# Estimates from a network trained on simulations for known or invented materials (not simulated directly)

Q: What does ML-DFT-r2SCAN give for largely disordered Zr₃Ni on an amorphous ZrO₂ substrate (remark: a learned potential made the glass; this method failed a lab check)?
A: The effective work function is 3.6 eV.

Q: What does ML-DFT-r2SCAN give for Zn3Hf on amorphous ZrO2 (remark: a learned potential made the glass; this method failed a lab check)?
A: The effective work function is 3.8 eV.

Task: estimate the ML-DFT-r2SCAN result for crystalline HfTiN₂ on an amorphous ZrO₂ substrate, with 2 O/nm² at the interface (remark: a learned potential made the glass; this method failed a lab check).
Answer: effective work function 3.9 eV

Task: estimate the ML-DFT-r2SCAN result for crystalline Ta3HfN4 on amorphous HfO2 (remark: a learned potential made the glass; this method failed a lab check).
Answer: effective work function 4.5 eV

Task: estimate the ML-DFT-r2SCAN result for TiBe on an amorphous ZrO₂ substrate (remark: a learned potential made the glass; this method failed a lab check).
Answer: effective work function 3.8 eV

Q: What does ML-DFT-r2SCAN give for Cu on amorphous SiO2 (remark: a learned potential made the glass; this method failed a lab check)?
A: The effective work function is 4.1 eV.

Q: What does ML-DFT-r2SCAN give for crystalline Nb₃MoC₄ on an amorphous HfSiO₄ substrate, with 2 O/nm² at the interface (remark: a learned potential made the glass; this method failed a lab check)?
A: The effective work function is 5.4 eV.

Q: What does ML-DFT-r2SCAN give for Sc₃Al on an amorphous HfO₂ substrate (remark: a learned potential made the glass; this method failed a lab check)?
A: The effective work function is 3.4 eV.

Task: estimate the ML-DFT-r2SCAN result for crystalline Ta₃Ni on an amorphous HfO₂ substrate, with 2 O/nm² at the interface (remark: a learned potential made the glass; this method failed a lab check).
Answer: effective work function 3.9 eV

Q: What does ML-DFT-r2SCAN give for PtSi on an amorphous ZrO₂ substrate (remark: a learned potential made the glass; this method failed a lab check)?
A: The effective work function is 4.2 eV.

Q: What does ML-DFT-r2SCAN give for crystalline MoTiC2 on amorphous Al2O3 (remark: a learned potential made the glass; this method failed a lab check)?
A: The effective work function is 4.2 eV.

Q: What does ML-DFT-r2SCAN give for largely disordered La₃Mo on an amorphous HfSiO₄ substrate, with 7 O/nm² at the interface (remark: a learned potential made the glass; this method failed a lab check)?
A: The effective work function is 3.5 eV.

Q: What does ML-DFT-r2SCAN give for Tl₃Rh on an amorphous Al₂O₃ substrate (remark: a learned potential made the glass; this method failed a lab check)?
A: The effective work function is 3.8 eV.

Q: What does ML-DFT-r2SCAN give for crystalline HfTiN₂ on an amorphous HfSiO₄ substrate (remark: a learned potential made the glass; this method failed a lab check)?
A: The effective work function is 3.8 eV.

Q: What does ML-DFT-r2SCAN give for Mg3Sn on amorphous Al2O3 (remark: a learned potential made the glass; this method failed a lab check)?
A: The effective work function is 3.3 eV.

Q: What does ML-DFT-r2SCAN give for Mo₃V on an amorphous Al₂O₃ substrate (remark: a learned potential made the glass; this method failed a lab check)?
A: The effective work function is 4.0 eV.

Task: estimate the ML-DFT-r2SCAN result for TiGa on an amorphous SiO₂ substrate (remark: a learned potential made the glass; this method failed a lab check).
Answer: effective work function 4.2 eV

Q: What does ML-DFT-r2SCAN give for crystalline W₃ScN₄ on an amorphous HfO₂ substrate (remark: a learned potential made the glass; this method failed a lab check)?
A: The effective work function is 4.1 eV.

Q: What does ML-DFT-r2SCAN give for crystalline Hf₃TiN₄ on an amorphous ZrO₂ substrate, with 2 O/nm² at the interface (remark: a learned potential made the glass; this method failed a lab check)?
A: The effective work function is 3.6 eV.

Task: estimate the ML-DFT-r2SCAN result for largely disordered Tc3Pb on amorphous HfO2 (remark: a learned potential made the glass; this method failed a lab check).
Answer: effective work function 4.3 eV

Q: What does ML-DFT-r2SCAN give for MoAl on an amorphous SiO₂ substrate (remark: a learned potential made the glass; this method failed a lab check)?
A: The effective work function is 4.0 eV.

Q: What does ML-DFT-r2SCAN give for largely disordered Re₃Ca on an amorphous HfSiO₄ substrate (remark: a learned potential made the glass; this method failed a lab check)?
A: The effective work function is 3.7 eV.

Q: What does ML-DFT-r2SCAN give for Co₃Nb on an amorphous ZrO₂ substrate, with 7 O/nm² at the interface (remark: a learned potential made the glass; this method failed a lab check)?
A: The effective work function is 4.6 eV.

Task: estimate the ML-DFT-r2SCAN result for crystalline NbTiC₂ on an amorphous SiO₂ substrate (remark: a learned potential made the glass; this method failed a lab check).
Answer: effective work function 4.0 eV